Estimated by a model fitted to DFT

formula & symmetry & system & method & result \\
\hline
monoclinic ZrO2 & P21/c & Be on Zr's site next to N on O's site & estimated HSE06 & pair binding energy for (Be$_{Zr}$–N$_{O}$)$^{••}$ from Be$_{Zr}$′′ + N$_{O}^{••••}$ (positive if bound) 4.04 eV \\
AlN & - & Mn$_{i}$–V$_{Al}$ & ML-predicted HSE06 & pair binding energy for (V$_{Al}$–Mn$_{i}$)′ from V$_{Al}$′′ + Mn$_{i}^{•}$ (positive if bound) 4.55 eV \\
bixbyite In$_2$O$_3$ & No. 206 & C$_{i}$–Ni$_{In}$ & ML-HSE06 & pair binding energy for Fermi level at the conduction band minimum (positive if bound) 1.6 eV \\
alpha-quartz SiO$_2$ & No. 154 & Al$_{Si}$–Ag$_{Si}$ & surrogate HSE06 & pair binding energy for (Ag$_{Si}$–Al$_{Si}$)$^{•}$ from Ag$_{Si}^{•}$ + Al$_{Si}^{×}$ (positive if bound) 1.05 eV \\
α-Al2O3 & R-3c & N on O's site next to interstitial vanadium (V, which isn't a vacancy) & ML-HSE06 & pair binding energy for (N$_{O}$–vanadium$_{i}$)$^{•••}$ from N$_{O}^{×}$ + vanadium$_{i}^{•••}$ (positive if bound) 0.62 eV \\
zinc-blende SiGe & F-43m & I on Ge's site next to interstitial H, an ordered alloy & surrogate HSE06 & pair binding energy for (I$_{Ge}$–H$_{i}$)$^{••}$ from I$_{Ge}^{•••}$ + H$_{i}$′ (positive if bound) 1.6 eV \\
ordered Hf$_{0.5}$Zr$_{0.5}$O$_2$ & No. 7 & Ti$_{Zr}$–Ta$_{Hf}$, alloy in an ordered configuration & ML-estimated HSE06 & pair binding energy for (Ta$_{Hf}$–Ti$_{Zr}$)′ from Ta$_{Hf}^{×}$ + Ti$_{Zr}$′ (positive if bound) 0.17 eV \\
Si & - & Ti$_{Si}$–In$_{Si}$ & estimated HSE06 & pair binding energy for Fermi level at the conduction band minimum (positive if bound) 0.13 eV \\
β-Ga$_2$O$_3$ & No. 12 & Y$_{Ga}$–W$_{Ga}$ & estimated HSE06 & pair binding energy for neutral pair from neutral constituents (positive if bound) 0.07 eV \\
C & Fd-3m & P on C's site next to interstitial H & ML-HSE06 & pair binding energy for Fermi level at the conduction band minimum (positive if bound) 1 eV \\
CuAu-I ordered In$_{0.5}$Ga$_{0.5}$As & - & Si$_{In}$–Cd$_{Ga}$, alloy in an ordered configuration & estimated HSE06 & pair binding energy for (Cd$_{Ga}$–Si$_{In}$)$^{×}$ from Cd$_{Ga}$′ + Si$_{In}^{•}$ (positive if bound) 0.39 eV \\
GaN & - & H$_{i}$–La$_{Ga}$ & estimated HSE06 & pair binding energy for neutral pair from neutral constituents (positive if bound) 0.66 eV \\
GaAs & - & W$_{Ga}$–In$_{Ga}$ & surrogate HSE06 & pair binding energy for Fermi level in the middle of the gap (positive if bound) 0.06 eV \\
GaSb & - & Co$_{i}$–Ti$_{Ga}$ & ML-HSE06 & pair binding energy for neutral pair from neutral constituents (positive if bound) 0.05 eV \\
diamond-cubic Ge & Fd-3m & Bi on Ge's site next to Zn on Ge's site & estimated HSE06 & pair binding energy for Fermi level at the conduction band minimum (positive if bound) 0.8 eV \\
antiferrodistortive TiSrO$_3$ & - & V$_{O}$–C$_{O}$ & ML-predicted HSE06 & pair binding energy for (C$_{O}$–V$_{O}$)$^{••••••••}$ from C$_{O}^{••••••}$ + V$_{O}^{••}$ (positive if bound) -0.16 eV \\
fluorite CaF$_2$ & - & Si$_{F}$–Al$_{Ca}$ & ML-HSE06 & pair binding energy for (Al$_{Ca}$–Si$_{F}$)$^{×}$ from Al$_{Ca}^{•}$ + Si$_{F}$′ (positive if bound) 2.38 eV \\
zircon (ZrSiO$_4$) & - & Sb$_{Si}$–Cd$_{Si}$ & estimated HSE06 & pair binding energy for (Cd$_{Si}$–Sb$_{Si}$)′′′ from Cd$_{Si}$′′ + Sb$_{Si}$′ (positive if bound) -0.33 eV \\
Si$_2$N$_2$O & No. 36 & K$_{i}$–P$_{O}$ & ML-HSE06 & pair binding energy for (P$_{O}$–K$_{i}$)$^{×}$ from P$_{O}$′ + K$_{i}^{•}$ (positive if bound) 1.23 eV \\
cubic Y$_2$O$_3$ & - & O$_{i}$–Mo$_{Y}$ & estimated HSE06 & pair binding energy for (Mo$_{Y}$–O$_{i}$)′ from Mo$_{Y}^{•}$ + O$_{i}$′′ (positive if bound) 0.84 eV \\
β-Si3N4 & P63/m & Cd on Si's site next to Zn on Si's site & ML-estimated HSE06 & pair binding energy for (Cd$_{Si}$–Zn$_{Si}$)$^{×}$ from Cd$_{Si}^{×}$ + Zn$_{Si}^{×}$ (positive if bound) 0.8 eV \\
alpha-SnO & No. 129 & Co$_{i}$–Mg$_{Sn}$ & ML-estimated HSE06 & pair binding energy for (Mg$_{Sn}$–Co$_{i}$)$^{×}$ from Mg$_{Sn}$′′ + Co$_{i}^{••}$ (positive if bound) 1.57 eV \\
baddeleyite-type HfO$_2$ & - & Y$_{Hf}$–Br$_{O}$ & estimated HSE06 & pair binding energy for (Br$_{O}$–Y$_{Hf}$)′ from Br$_{O}^{×}$ + Y$_{Hf}$′ (positive if bound) 0.4 eV \\
ZnGaInO$_4$ & No. 10 & Sr$_{Zn}$–S$_{O}$, alloy in an ordered configuration & ML-predicted HSE06 & pair binding energy for (S$_{O}$–Sr$_{Zn}$)$^{×}$ from S$_{O}^{×}$ + Sr$_{Zn}^{×}$ (positive if bound) -0.02 eV \\
2H-WSe2 & P63/mmc & Ge on W's site next to Mo on W's site & ML-predicted HSE06 & pair binding energy for Fermi level at the valence band maximum (positive if bound) -0.18 eV \\
anatase TiO$_2$ & No. 141 & Na$_{i}$–La$_{Ti}$ & estimated HSE06 & pair binding energy for (La$_{Ti}$–Na$_{i}$)$^{×}$ from La$_{Ti}$′ + Na$_{i}^{•}$ (positive if bound) 0.09 eV \\
molybdenite (MoS$_2$) & No. 194 & C$_{S}$–Be$_{Mo}$ & ML-estimated HSE06 & pair binding energy for (Be$_{Mo}$–C$_{S}$)$^{•}$ from Be$_{Mo}^{×}$ + C$_{S}^{×}$ + h⁺ (positive if bound) 1.52 eV \\
4H-SiC & - & Cr$_{i}$–Mg$_{Si}$ & surrogate HSE06 & pair binding energy for (Mg$_{Si}$–Cr$_{i}$)$^{×}$ from Mg$_{Si}$′ + Cr$_{i}^{•}$ (positive if bound) 2.69 eV \\
α-BeO & - & Li$_{Be}$–Ca$_{Be}$ & ML-HSE06 & pair binding energy for (Ca$_{Be}$–Li$_{Be}$)′ from Ca$_{Be}^{×}$ + Li$_{Be}$′ (positive if bound) -0.01 eV \\
cuprite (Cu$_2$O) & - & La$_{Cu}$–C$_{O}$ & surrogate HSE06 & pair binding energy for (C$_{O}$–La$_{Cu}$)$^{•}$ from C$_{O}$′ + La$_{Cu}^{••}$ (positive if bound) 1.66 eV \\